Estimated by a model fitted to DFT

When K at an interstitial site next to C at an interstitial site in alpha-quartz SiO₂ is calculated with estimated HSE06 hybrid DFT, the binding energy (positive if they attract) (C_i(+2) + K_i(+1) → C_i–K_i(+3)) is -1.31 eV.

When Mo migration by the interstitial mechanism in ZrO2 in P21/c (monoclinic, charge +6) is calculated with ML-predicted r2SCAN meta-GGA, the migration barrier is 2.23 eV.

When a Ta-for-Al substitution next to a Ba-for-Al substitution in 2H-AlN is calculated with estimated HSE06 hybrid DFT (remark: shallow levels aren't counted), the transition level below conduction band (+3/+2) is 5.42 eV.

When migration of the S_N–V_N pair in orthorhombic Si₂N₂O (neutral) is calculated with ML-HSE06 hybrid DFT, the migration barrier is 5.01 eV.

We ran surrogate HSE06 hybrid DFT on substitutional P next to substitutional I in c-Si (remark: shallow levels aren't counted) and found that its transition level below conduction band (+1/0) is 0.25 eV.

When Be at an interstitial site next to a Se vacancy in zinc-blende ZnSe in No. 216 is calculated with ML-HSE06 hybrid DFT, the binding energy (positive if they attract) (Fermi level at mid-gap) is 0.6 eV.

When Mn at an interstitial site next to a Se-for-O substitution in monoclinic Ga₂O₃ is calculated with surrogate HSE06 hybrid DFT, the binding energy (positive if they attract) (Fermi level at mid-gap) is -0.02 eV.

When In on Ga's site next to interstitial C in zinc-blende GaSb in F-43m is calculated with estimated HSE06 hybrid DFT, the binding energy (positive if they attract) (Fermi level at the conduction band's bottom) is 0.13 eV.

We ran estimated r2SCAN meta-GGA on Ru migration by the interstitial mechanism in Ge in Fd-3m (diamond-cubic, charge +2) and found that its migration barrier is 0.87 eV.

When diffusion of interstitial H in rutile GeO₂ (-1 charge state) is calculated with ML-HSE06 hybrid DFT, the migration barrier is 0.79 eV.

We ran surrogate HSE06 hybrid DFT on Au migration by the interstitial mechanism in C in Fd-3m (diamond-cubic, charge 0) and found that its migration barrier is 5.12 eV.

When H at an interstitial site next to a Ge-for-C substitution in 4H-SiC is calculated with ML-predicted HSE06 hybrid DFT (remark: shallow levels aren't counted), the transition level below conduction band (+1/-1) is 1.26 eV.

When diffusion of interstitial N in zinc-blende ZnTe (+1 charge state) is calculated with surrogate HSE06 hybrid DFT, the migration barrier is 0.92 eV.

We ran ML-estimated HSE06 hybrid DFT on a Na-for-Ga substitution next to an Al-for-Ga substitution in ZnGaInO₄ in No. 10 (an ordered alloy) and found that its binding energy (positive if they attract) (Al_Ga(0) + Na_Ga(0) → Al_Ga–Na_Ga(0)) is 0.12 eV.

When a Sc-for-Ga substitution next to a Li-for-Ga substitution in zinc-blende GaP in No. 216 is calculated with ML-predicted HSE06 hybrid DFT (remark: shallow levels aren't counted), the transition level above valence band (-1/-2) is 0.57 eV.

We ran estimated HSE06 hybrid DFT on Li at an interstitial site next to C at an interstitial site in zinc-blende SiGe (an ordered alloy) and found that its binding energy (positive if they attract) (Fermi level at mid-gap) is 0.66 eV.

When a Re-for-Ga substitution next to an In-for-Ga substitution in wurtzite GaN is calculated with ML-estimated HSE06 hybrid DFT, the binding energy (positive if they attract) (between neutral defects) is 0.09 eV.

We ran ML-predicted HSE06 hybrid DFT on diffusion of interstitial Si in fluorite-type CaF₂ (+2 charge state) and found that its migration barrier is 1.49 eV.

We ran surrogate HSE06 hybrid DFT on Li at an interstitial site next to Cr at an interstitial site in 2H-WSe₂ and found that its binding energy (positive if they attract) (between neutral defects) is 0.57 eV.

We ran estimated HSE06 hybrid DFT on a Zr-for-Si substitution next to a Be-for-Si substitution in beta-Si₃N₄ in No. 176 and found that its binding energy (positive if they attract) (Be_Si(-2) + Zr_Si(0) → Be_Si–Zr_Si(-2)) is 0.35 eV.

When Al migration by the interstitial mechanism in ZnS in F-43m (zinc-blende, charge +1) is calculated with estimated r2SCAN meta-GGA, the migration barrier is 1.05 eV.

We ran ML-predicted HSE06 hybrid DFT on an Y-for-Zn substitution next to a Na-for-Zn substitution in B4 ZnO and found that its binding energy (positive if they attract) (between neutral defects) is 3.03 eV.

We ran ML-estimated r2SCAN meta-GGA on diffusion of interstitial B in ordered zinc-blende GaInAs₂ (-1 charge state) and found that its migration barrier is 0.97 eV.

When Ga on Al's site next to S on O's site in α-Al2O3 in R-3c is calculated with ML-estimated HSE06 hybrid DFT (remark: shallow levels aren't counted), the transition level above valence band (+2/0) is 1.59 eV.

When diffusion of interstitial Ta in ordered ferroelectric ZrHfO₄ (+3 charge state) is calculated with ML-predicted r2SCAN meta-GGA, the migration barrier is 2.29 eV.

When W on Ti's site next to interstitial N in tetragonal SrTiO3 in I4/mcm is calculated with ML-predicted HSE06 hybrid DFT (remark: shallow levels aren't counted), the transition level above valence band (+5/+4) is 0.79 eV.

When a C-for-S substitution next to an Ag-for-W substitution in 2H-WS₂ in No. 194 is calculated with surrogate HSE06 hybrid DFT, the binding energy (positive if they attract) (Ag_W(0) + C_S(0) → Ag_W–C_S(0)) is 0.92 eV.

When N on O's site next to Na on In's site in bixbyite In2O3 in Ia-3 is calculated with ML-HSE06 hybrid DFT (remark: shallow levels aren't counted), the transition level below conduction band (+4/+3) is 1.92 eV.

When a C-for-Hf substitution next to a B-for-Hf substitution in monoclinic HfO₂ in No. 14 is calculated with ML-estimated HSE06 hybrid DFT, the binding energy (positive if they attract) (B_Hf(0) + C_Hf(0) → B_Hf–C_Hf(0)) is 1.34 eV.

We ran ML-HSE06 hybrid DFT on C at an interstitial site next to a Zn-for-Sn substitution in tetragonal rutile SnO₂ and found that its binding energy (positive if they attract) (Zn_Sn(-2) + C_i(+4) → Zn_Sn–C_i(+2)) is 4.89 eV.

When K on B's site next to a vacancy of B in cubic BAs in F-43m is calculated with ML-estimated HSE06 hybrid DFT (remark: shallow levels aren't counted), the transition level above valence band (-1/-2) is 1.43 eV.

When Lu on Al's site next to interstitial N in zinc-blende AlAs in F-43m is calculated with estimated HSE06 hybrid DFT, the binding energy (positive if they attract) (Lu_Al(0) + N_i(0) → Lu_Al–N_i(0)) is 0.34 eV.